Calculated results with some random noise added

approximate HSE06 gives substitutional zirconium on the scandium sublattice paired with a zirconium atom occupying a scandium site in bixbyite Sc2O3 a stabilization energy of the pair in Zr_Sc(+1) + Zr_Sc(+1) → Zr_Sc–Zr_Sc(+2) of -0.29 eV.
approximate HSE06 predicts that a single C atom replacing Al in the first coordination shell of H at an interstitial site in α-Al2O3 has a binding energy (positive if they attract) (C_Al(-1) + H_i(+1) → C_Al–H_i(0)) of 4.4 eV.
approximate HSE06 gives a vacancy left by a missing Ga atom and one Zn atom in place of a host Ga atom side by side in zinc-blende GaSb (F-43m) (remark: the host may rearrange around Zn_Ga–v_Ga(0)) a E_B (neutral) of 0.65 eV.
approximate HSE06 gives the Se_S substitutional defect paired with the Cl-on-S substitution at nearest-neighbour distance in bulk 2H-MoS2 a binding energy evaluated at mid-gap of -0.23 eV.
approximate HSE06 predicts that migration of interstitial Ta in BN (F-43m) (zinc-blende, charge +2, unpaired electrons: 1) has a migration enthalpy (in all three dimensions) of 2.52 eV.
approximate HSE06 predicts that Mg replacing a Hf atom next to Ta at a Hf site in HfZrO4 (Pc) (an ordered alloy) has a -1/-2 thermodynamic level (from VBM) of 4.79 eV.
approximate HSE06 gives the interstitial Cr atom with charge 0 in C (diamond-cubic) (remark: At the highest saddle the closed shell isn't the lowest electronic state) a hopping barrier for long-range diffusion (in all three dimensions) of 2.58 eV.
approximate HSE06 predicts that the nearest-neighbour pair of an empty O lattice site and the N_O substitutional defect in monoclinic ZrO2 has a 0/-1 level, VBM-referenced of 4.38 eV.
approximate HSE06 gives C on O's site next to W on Hf's site in monoclinic HfO2 (remark: some electrons of C_O–W_Hf(-4) may be the host's own; C_O–W_Hf can rearrange into a lower defect) a transition level for -3/-4 relative to the VBM of 5.33 eV.
approximate r2SCAN gives the -3 state of the In_Al–V_Al complex in AlN (P63mc) (wurtzite) a rate-limiting migration barrier (within the (0 0 1) plane) of 2.74 eV.
approximate HSE06 predicts that Al on Si's site next to Al on Si's site in 4H-SiC has a binding energy with the Fermi level at the valence band's top of 0.22 eV.
approximate r2SCAN predicts that Cr on the Ta site paired with a Ta vacancy in Ta (bcc) has a migration barrier (in all three dimensions) of 1.55 eV.
approximate HSE06 gives a complex of a Pt atom occupying a Si site and a F_i interstitial in Si-I a (0/-1) level measured from the valence band maximum of 0.47 eV.
approximate HSE06 gives a N_O substitution paired with Zr substituting for Si in quartz (SiO2) (P3221) a binding energy (positive if they attract) (N_O(+1) + Zr_Si(0) + h⁺ → N_O–Zr_Si(+2)) of 1.65 eV.
approximate HSE06 predicts that Ti-site Sc with an adjacent Ti vacancy in the -5 charge state in TiO2 (anatase) (remark: The guest and the vacancy have formal charges of one sign, so they may repel, and be kept together only by the definition) has a hopping barrier for long-range diffusion (within the (1 0 -1) plane) of 2.85 eV.
approximate HSE06 gives substitutional Cl on the Te sublattice next to a H interstitial in zinc-blende ZnTe a E(+2/0) − E_VBM of 0.53 eV.
approximate HSE06 gives a complex of magnesium replacing an aluminum atom and silicon substituting for aluminum in rhombohedral LaAlO3 a binding energy of the complex formed via Mg_Al(+1) + Si_Al(+1) → Mg_Al–Si_Al(+2) of -0.4 eV.
approximate r2SCAN predicts that the Sn_Mg–V_Mg complex carrying total charge 0 in MgO (Fm-3m) (rock-salt) has a rate-limiting migration barrier (in all three dimensions) of 3.19 eV.
approximate HSE06 gives the Ga_Zn-Zn_Ga complex in InGaZnO4 (P2/m) (an ordered alloy) an association energy for Ga_Zn(+1) + Zn_Ga(0) → Ga_Zn–Zn_Ga(+1) of -0.3 eV.
approximate HSE06 gives C on O's site next to Si on Ga's site in β-Ga2O3 an energy of the 0/-1 transition above the valence band top of 3.64 eV.
approximate HSE06 predicts that the N_O-V_Y complex in cubic Y2O3 has a pair binding energy at total charge 0 of 4.57 eV.
approximate HSE06 gives one H atom in an interstitial position next to Sc on the Ga sublattice in wurtzite GaN a binding energy (positive if they attract) (Sc_Ga(0) + H_i(-1) → Sc_Ga–H_i(-1)) of 0.76 eV.
approximate r2SCAN gives Au_i^+1 in bulk 2H-WSe2 (remark: r2SCAN's barrier changed by -0.12 eV from the smaller supercell to the larger, so it may not be converged in the cell's size) a diffusion barrier (within the (0 0 1) plane) of 0.54 eV.
approximate HSE06 predicts that a complex of carbon on the nitrogen site and hafnium at a silicon site in beta-Si3N4 (remark: some electrons of C_N–Hf_Si(-2) may be the host's own) has a ε(-1/-2) above the valence band maximum of 4.99 eV.